Estimated by a model fitted to DFT

Fd-3m LiZn(111) on P-3m1 SiTe2(01-11) / ML-r²SCAN+rVV10 / work of separation: 1.28 J/m²
film of Au (110) on Y₃Al₅O₁₂ (100) / ML-r²SCAN+rVV10 (remark: this method failed a lab check: work of separation) / work of separation: 1.08 J/m²
Ir (001)/Sr-ended SrMoO₃ (001) stack / ML-r²SCAN+rVV10 (remark: this method has passed no lab check, and failed one on pairs that react) / work of separation: 1.83 J/m²
film of WB (001) on BeSe (100) / ML-r²SCAN+rVV10 (remark: this method failed a lab check: work of separation) / work of separation: 1.26 J/m²
P63/mmc Ho(10-10) on Cmcm NiB(010) / ML-r²SCAN+rVV10 / work of separation: 3.4 J/m²
film of ZrNi₃ (101̄0) on tetragonal GeO₂ (101) / ML-r²SCAN+rVV10 (remark: this method failed a lab check: work of separation) / work of separation: 2.83 J/m²
film of TaB₂ (101̄1) on InAs (110) / ML-r²SCAN+rVV10 (remark: this method failed a lab check: work of separation) / work of separation: 1.26 J/m²
Pm-3m Ba3SnO(111) on R-3m Sb2Te3(0001) / ML-r²SCAN+rVV10 (remark: this method failed a lab check: work of separation) / work of separation: 1.16 J/m²